Estimates, from a fitted model

For each compound: ML-estimated band gap [eV]; ML-estimated thermal conductivity [W/(m K)]; ML-estimated Debye θ [K]
K3MoO4F = 4.66 1.4 266
Ba2CaSi2S6F2 (R-3m) = 3.79 1.0 283
S0.08Te0.92 = 0.49 1.2 150
AgFe5S6Te2 = 0.48 2.1 279
CdHgS2 = 1.60 2.0 179
In0.7Ga0.3Bi0.0318As0.9682 = 0.49 5.9 257
Li8CoGe2SeS8 = 2.36 2.0 346
Cu3NbS3.16Se0.84 = 2.42 3.0 284
K2.99Na0.01B6BrO10 = 6.51 2.2 475
Sr2ZrAg2Cd3S8 = 2.11 0.57 242
RbH3C2S3 = 3.87 1.3 196
Ba3In2P4 = 1.34 1.5 238
Li2SrGeO4 = 5.73 3.5 492
Rb5Bi(PSe3)4 = 1.85 0.56 142
Na3NdP2S8 = 3.04 0.9 250
C4HBr2O0.1S0.9 = 1.97 2.6 168